Values estimated by a neural network:

compound; functional; remark; estimated E_Tauc [eV]
melt-quenched amorphous Si30Te47Se23; ML-r2SCAN with HSE06's shift; "a learned potential made the glass; this method failed a lab check"; 1.34
melt-quenched amorphous 56SiO2–34.1SrO–9.9Y2O3 (mol%); ML-r2SCAN with HSE06's shift; "a learned potential made the glass; this method failed a lab check"; 6.20
melt-quenched amorphous Zr12Te44S44; ML-r2SCAN with HSE06's shift; "a learned potential made the glass; this method failed a lab check"; 0.80
melt-quenched amorphous Hf0.63Al0.16Si0.15Mg0.06O1.724N0.091; ML-r2SCAN with HSE06's shift; "a learned potential made the glass; this method failed a lab check"; 5.04